Se10H12Ag2N10O2 (space group P21/c) | ML-r²SCAN+rVV10 | elastic constant (C13) 13 GPa
BeGeN2 (space group P21/c) | ML-DFT (r2SCAN) | elastic constant (C13) 89 GPa
Al3CuLa4 (space group P4/mmm) | ML-DFT (r2SCAN) | elastic constant (C13) 44 GPa
Al4AuNiY2 (space group Amm2) | ML-DFT (r2SCAN) | elastic constant (C13) 46 GPa
InCrZnS4 (space group Imma) | ML-DFT (r2SCAN) | elastic constant (C13) 66 GPa
Zn13Zr2Hf5Li14 (space group P-1) | ML-DFT (r2SCAN) | elastic constant (C13) 28 GPa
HMn2Zr2O7Br (space group Pma2) | ML-r²SCAN+U | elastic constant (C13) 47 GPa
Au6Sn2Al8Dy3Ca (space group P-4m2) | ML-DFT (r2SCAN) | elastic constant (C13) 72 GPa
ordered TmIn1.5Al1.5 (space group Pmmm) | ML-DFT (r2SCAN) | elastic constant (C13) 42 GPa
Au3Mo3Bi4Ni8Zn2 (space group P-4m2) | ML-DFT (r2SCAN) | elastic constant (C13) 101 GPa
Ga4CuPdSr2 (space group Amm2) | ML-DFT (r2SCAN) | elastic constant (C13) 30 GPa
MgGe4O8 (space group Pm) | ML-r²SCAN+U and HSE06 | elastic constant (C13) 39 GPa